Calculated results with some random noise added

Formula & Symmetry & System & Method & Remark & Result \\
\hline
beta-Si3N4 & P63/m & Ge on Si's site next to Si on N's site & approximate HSE06 & Ge_Si–Si_N(0) can rearrange into a lower defect; Ge_Si–Si_N can rearrange into a lower defect & binding energy of the complex (neutral defects, energy released on pairing) 1.8 eV \\
baddeleyite-type hafnium oxide & - & N_i–N_i center & approximate HSE06 & - & charge-state transition level (0/-1) referenced to the VBM 3.27 eV \\